Estimates, from a fitted model

# ML-estimated lattice part of the thermal conductivity [W/(m K)]; ML-estimated total thermal conductivity [W/(m K)]
barium aluminum antimonide Ba$_{5}$Al$_{2}$Sb$_{6}$, 0.79 0.92
TbErPb, 3.22 8.8
CoNiSb6 (Im-3), 3.78 10.1
In4Se2.76S0.24, 0.76 0.73
SiPtS, 24.9 13.4
GeGd3LaS7, 1.21 0.81
Cu$_{0.01}$Bi$_{2}$Te$_{2}$S$_{0.98}$Se$_{0.02}$, 0.81 0.75
magnesium nickel antimonide MgNiSb, 5.4 59
Nb$_{0.81}$RhSb$_{0.95}$O$_{0.05}$, 4.07 3.65
lithium bismuth phosphide Li$_{6}$BiP, 1.41 2.31
aluminum tin selenide Al$_{4}$SnSe$_{7}$, 1.84 1.09